{"formula": "a-Zn–Ge–W–Si–O (10.2 at.% Zn, 9.5 at.% Ge, 8.2 at.% W, 6.1 at.% Si and 66 at.% O)", "xc": "ML-r2SCAN with HSE06's shift", "remark": "a learned potential made the glass; this method failed a lab check", "estimated Tauc optical gap [eV]": 4.49}
{"formula": "Ba2VWO6", "sg": "#225", "xc": "ML-HSE06", "optical dielectric constant": 6.69}
{"formula": "R-3m RbTmS2(10-14) on Fm-3m CeO2(110)", "xc": "ML-r2SCAN+rVV10 with HSE06 band edges", "remark": "4f levels left out", "VBM of RbTmS2 relative to CeO2 [eV]": 1.87}
{"formula": "Ac3Ag3As4", "sg": "#220", "xc": "ML-r2SCAN", "bulk modulus K [GPa]": 69}
{"formula": "Rh3Pt4As4P10", "sg": "P21/c", "case": "(31-2) surface", "xc": "ML-r2SCAN", "work function [eV]": 5.12}
{"formula": "ZrBe8Sn7As16", "sg": "I-4", "case": "(110) surface", "xc": "ML-r2SCAN+rVV10", "VBM depth below vacuum [eV]": 5.26}
{"formula": "YF3(010) on top of SrBiO3(10-1)", "xc": "ML-r2SCAN+rVV10 with HSE06 band edges", "VBM of YF3 relative to SrBiO3 [eV]": -4.57}
{"formula": "Cmcm La3TaO7(100) on P-1 Bi4O7(010)", "xc": "ML-r2SCAN+rVV10 with HSE06 band edges", "VBM of La3TaO7 relative to Bi4O7 [eV]": -0.38}
{"formula": "ErBi on AlAs(001)", "xc": "ML-r2SCAN", "interface energy [J m-2]": 0.36}
{"formula": "TiPtZr", "sg": "#62", "case": "(210) surface", "xc": "ML-RPBE", "H adsorption energy (RPBE) [eV]": -0.80}
{"formula": "La2At3Cl3", "sg": "P-6", "xc": "ML-r2SCAN+rVV10", "hole effective mass [m_e]": 1.30}
{"formula": "Ca3Pd3Sn8", "sg": "C2/m", "xc": "ML-r2SCAN", "bulk modulus K [GPa]": 65}
{"formula": "NiHo10O16", "sg": "#160", "case": "Ni-site Cr, under the most favorable growth conditions for the defect", "xc": "ML-r2SCAN with HSE06 band edges", "remark": "further charges may be stable", "formation energy with the Fermi level at midgap [eV]": 0.65}
{"formula": "SrWO4", "sg": "I41/a", "case": "interstitial H, in the growth that favours it most", "xc": "ML-r2SCAN with HSE06 band edges", "remark": "further charges may be stable", "formation energy with the Fermi level at midgap [eV]": 1.16}
{"formula": "CrNb3O6", "sg": "#1", "xc": "ML-r2SCAN+U", "low-frequency dielectric constant": 18.0}
{"formula": "LiY5Mo3S13", "sg": "P6322", "case": "(0001) surface", "xc": "an ML model of the study of adsorption in HSE06+D4 (starting from r2SCAN+rVV10's structures)", "ΔE_ads of H (HSE06-D4) [eV]": -0.18}
{"formula": "Cs2CdGeS4", "sg": "#29", "case": "(010) surface", "xc": "ML-r2SCAN+rVV10", "VBM depth below vacuum [eV]": 4.35}
{"formula": "F-43m LiZnP(110) on Fd-3m Si(111), fit 3", "xc": "ML-r2SCAN+rVV10 with HSE06 band edges", "VBM of LiZnP relative to Si [eV]": -0.39}
{"formula": "Bi(0001)/LiTaO3(10−10) (lithium niobate structure)", "xc": "ML-r2SCAN+rVV10", "remark": "this method failed a lab check", "work of separation W_sep [J m-2]": 0.30}
{"formula": "Ag0.5K0.5TaO3–KNbO3 heterointerface (substrate: Sr0.5Pb0.5SnO3(001))", "xc": "an ML model of a dielectric-dependent hybrid + SOC", "remark": "this method failed a lab check", "VBM of K0.5Ag0.5TaO3 relative to KNbO3 [eV]": -0.05}
{"formula": "Pb(111)/Pt2Si(101) (ThH2 structure)", "xc": "ML-r2SCAN+rVV10", "remark": "this method failed a lab check", "work of separation W_sep [J m-2]": 1.72}
{"formula": "Tb4RhAl15", "sg": "#166", "xc": "ML-r2SCAN", "electrical resistivity at 300 K [μΩ cm]": 25.7}
{"formula": "Li2MgSiTe4", "sg": "#7", "xc": "ML-r2SCANh", "enthalpy of formation [eV/atom]": -0.80}
{"formula": "Ag2CeCuF8", "sg": "#2", "xc": "ML-r2SCAN", "hole effective mass [m_e]": 8.3}